Task: estimate the ML-DFT (r2SCAN) result for Hf<sub>3</sub>WN<sub>6</sub> in Imm2, No. 44 (300 K).
Answer: phonon frequency below which 50% of the heat is carried 61 cm-1

Q: What does ML-r2SCAN+rVV10 give for CdCaS<sub>2</sub> in P4/nmm, No. 129 (300 K)?
A: The phonon frequency below which 50% of the heat is carried is 57 cm-1.

Task: estimate the ML-DFT (r2SCAN) result for PtIn2Se4 in P-42m (at 300 K).
Answer: phonon frequency below which 50% of the heat is carried 34 cm-1

Task: estimate the ML-r2SCAN+rVV10 result for Cs<sub>2</sub>SiTeSe<sub>2</sub> in C2/m, No. 12 (300 K).
Answer: phonon frequency below which 50% of the heat is carried 22 cm-1

Q: What does ML-r2SCAN+rVV10 give for CaMn<sub>2</sub>Tl<sub>2</sub>SbP<sub>8</sub> in P2<sub>1</sub>, No. 4 (300 K)?
A: The phonon frequency below which 50% of the heat is carried is 39 cm-1.

Q: What does ML-DFT (r2SCAN) give for AgVO<sub>2</sub>(SO<sub>4</sub>) in P2<sub>1</sub>2<sub>1</sub>2<sub>1</sub>, No. 19 (300 K)?
A: The phonon frequency below which 50% of the heat is carried is 58 cm-1.

Q: What does ML-DFT (r2SCAN) give for Ac<sub>2</sub>GaSbP<sub>2</sub> in Pmm2, No. 25 (300 K)?
A: The phonon frequency below which 50% of the heat is carried is 45 cm-1.

Task: estimate the ML-DFT (r2SCAN) result for AuAlTeSe in Cc (at 300 K).
Answer: phonon frequency below which 50% of the heat is carried 26 cm-1

Q: What does ML-DFT (r2SCAN) give for Mg<sub>2</sub>ZnSe<sub>2</sub>S in Cmc2<sub>1</sub>, No. 36 (300 K)?
A: The phonon frequency below which 50% of the heat is carried is 41 cm-1.

Task: estimate the ML-DFT (r2SCAN) result for Li2CuP in Cmcm (at 300 K).
Answer: phonon frequency below which 50% of the heat is carried 71 cm-1

Task: estimate the ML-DFT (r2SCAN) result for Zn<sub>7</sub>H<sub>12</sub>Cl<sub>2</sub> in P-6, No. 174 (300 K).
Answer: phonon frequency below which 50% of the heat is carried 42 cm-1

Q: What does ML-r2SCAN+rVV10 give for B2H3K2O5P in P21/c (at 300 K)?
A: The phonon frequency below which 50% of the heat is carried is 45 cm-1.

Task: estimate the ML-r2SCAN+U result for Zn<sub>2</sub>VO<sub>4</sub>(OH) in Pnma, No. 62 (300 K).
Answer: phonon frequency below which 50% of the heat is carried 52 cm-1

Q: What does ML-DFT (r2SCAN) give for shimazakiite-4O (Ca<sub>2</sub>B<sub>2</sub>O<sub>5</sub>) (300 K)?
A: The phonon frequency below which 50% of the heat is carried is 69 cm-1.

Q: What does ML-DFT (r2SCAN) give for KAgHgGeS<sub>4</sub> in I-4, No. 82 (300 K)?
A: The phonon frequency below which 50% of the heat is carried is 23 cm-1.

Task: estimate the ML-DFT (r2SCAN) result for Na<sub>2</sub>Er<sub>3</sub>S<sub>6</sub>F<sub>5</sub> in C2/m, No. 12 (300 K).
Answer: phonon frequency below which 50% of the heat is carried 44 cm-1

Task: estimate the ML-DFT (r2SCAN) result for Zn<sub>2</sub>AlPN<sub>4</sub> in Pmn2<sub>1</sub>, No. 31 (300 K).
Answer: phonon frequency below which 50% of the heat is carried 73 cm-1

Q: What does ML-r2SCAN+U give for Sr2MnCrO6 in P4/mmm (at 300 K)?
A: The phonon frequency below which 50% of the heat is carried is 105 cm-1.

Q: What does ML-r2SCAN+rVV10 give for Sr4Se3S in R-3m (at 300 K)?
A: The phonon frequency below which 50% of the heat is carried is 69 cm-1.

Q: What does ML-DFT (r2SCAN) give for GaScO<sub>3</sub> in Pnma, No. 62 (300 K)?
A: The phonon frequency below which 50% of the heat is carried is 80 cm-1.

Task: estimate the ML-DFT (r2SCAN) result for BaBe<sub>2</sub>Si<sub>2</sub>O<sub>7</sub> in Pmn2<sub>1</sub>, No. 31 (300 K).
Answer: phonon frequency below which 50% of the heat is carried 76 cm-1

Q: What does ML-DFT (r2SCAN) give for CdBeSe<sub>2</sub> in I-42d, No. 122 (300 K)?
A: The phonon frequency below which 50% of the heat is carried is 33 cm-1.

Task: estimate the ML-r2SCAN+rVV10 result for Rb2AgAuCl6 in R32 (at 300 K).
Answer: phonon frequency below which 50% of the heat is carried 25 cm-1

Task: estimate the ML-DFT (r2SCAN) result for Be<sub>2</sub>ZnO<sub>6</sub> in Pa-3, No. 205 (300 K).
Answer: phonon frequency below which 50% of the heat is carried 77 cm-1

Task: estimate the ML-DFT (r2SCAN) result for KLiGeO<sub>3</sub> in Pnn2, No. 34 (300 K).
Answer: phonon frequency below which 50% of the heat is carried 58 cm-1

Task: estimate the ML-DFT (r2SCAN) result for LiVO<sub>2</sub>(SO<sub>4</sub>) in P2<sub>1</sub>2<sub>1</sub>2<sub>1</sub>, No. 19 (300 K).
Answer: phonon frequency below which 50% of the heat is carried 55 cm-1

Task: estimate the ML-DFT (r2SCAN) result for CaGa<sub>2</sub>Se<sub>4</sub> in Cccm, No. 66 (300 K).
Answer: phonon frequency below which 50% of the heat is carried 43 cm-1

Task: estimate the ML-DFT (r2SCAN) result for CuMoO<sub>4</sub> in P2<sub>1</sub>/c, No. 14 (300 K).
Answer: phonon frequency below which 50% of the heat is carried 53 cm-1

Task: estimate the ML-DFT (r2SCAN) result for Y<sub>5</sub>AgSe<sub>8</sub> in C2/m, No. 12 (300 K).
Answer: phonon frequency below which 50% of the heat is carried 32 cm-1

Q: What does ML-DFT (r2SCAN) give for Sr<sub>3</sub>Gd<sub>2</sub>MnSn<sub>2</sub>O<sub>11</sub> in P2, No. 3 (300 K)?
A: The phonon frequency below which 50% of the heat is carried is 49 cm-1.

Task: estimate the ML-DFT (r2SCAN) result for CuMgO2 in Cmme, #67 (at 300 K).
Answer: phonon frequency below which 50% of the heat is carried 93 cm-1

Q: What does ML-DFT (r2SCAN) give for CaNb2S4 in Pnnm (at 300 K)?
A: The phonon frequency below which 50% of the heat is carried is 87 cm-1.